# Neural-network predictions for real and hypothetical materials (not calculations)

Calculations on ZrC in contact with InP(100) with ML-r2SCAN yield an energy per unit interface area of 0.15 J/m².